At the ML-r²SCAN level, Co$_{2}$Mg$_{3}$Sm$_{4}$ [P2/m, monoclinic] (remark: 4f levels left out) shows a predicted band gap of 0.00 eV.
At the ML-r2SCANh level, AlGeN$_{3}$Zn [P2$_{1}$, monoclinic] shows a predicted band gap of 3.94 eV.
According to ML-r²SCAN, BCuZn$_{2}$Zr$_{5}$ [Imm2, orthorhombic] has a predicted band gap of 0.00 eV.
At the ML-r²SCAN level, HfNbAl2 [I4/mmm] shows a predicted band gap of 0.00 eV.
According to ML-r²SCAN, Sc4NiAg4Pd3 [I-4] has a predicted band gap of 0.00 eV.
At the ML-r²SCAN level, Mn$_{4}$Se$_{2}$Si [I4/mmm, tetragonal] shows a predicted band gap of 0.85 eV.
At the ML-r²SCAN level, Al$_{4}$AsCa$_{4}$O$_{4}$P$_{3}$ [Cmcm, orthorhombic] shows a predicted band gap of 1.99 eV.
At the ML-r²SCAN level, Co$_{12}$Fe$_{6}$V$_{9}$Zn$_{8}$ [P4/mmm, tetragonal] shows a predicted band gap of 0.00 eV.
At the ML-r²SCAN level, Fr4LiF5 [I4/m] shows a predicted band gap of 5.32 eV.
According to ML-r²SCAN, FTe$_{8}$Zr$_{4}$ [P3m1, trigonal] has a predicted band gap of 0.00 eV.
At the ML-r²SCAN level, Al$_{3}$Cu$_{8}$Y$_{3}$ [Immm, orthorhombic] shows a predicted band gap of 0.00 eV.
According to ML-r²SCAN, B$_{8}$Dy$_{2}$Fe$_{2}$Ge$_{3}$Ni [P6$_{3}$/mmc, hexagonal] (remark: 4f levels left out) has a predicted band gap of 0.00 eV.